Wherever a method is named below, the value is a machine-learned estimate of what it would give, not a calculation or measurement. Some random noise has been added.

For reference, the ML-predicted r²SCAN+rVV10 interfacial work of separation (both surfaces relaxed, impurity retained by the one that binds it more strongly) for the Ru(0001)/fluorite-type SrF2(111) interface with a sheet density of 7.0e14 Ti atoms per cm² (remark: this method failed a lab check: a work of adhesion's change between two substrates) is 1.3 J/m².
ML-predicted r2SCAN meta-GGA | an interface holding C at a coverage of 1/4 ML between Al(111) and MgB-terminated aluminium diboride-type MgB2(10-14) (remark: not checked against measurements) | work of separation | about 2.10 J/m²
Turning to the W(110)/N-terminated TaN(11-21) (ε-TaN type) interface with F at an areal density of 13.6 nm^-2 (remark: this method has passed no lab check, and failed one on pairs that react), the ML-predicted r²SCAN+rVV10 relaxed work of adhesion amounts to 0.4 J/m².
For a system consisting of Bi(0001) bonded to FeB-type TiSi(210) with 4.8 atoms/nm² of O in between (remark: this method has passed no lab check, and failed one on pairs that react), the ML-predicted r²SCAN+rVV10 impurity-modified work of separation is 0.7 J/m².
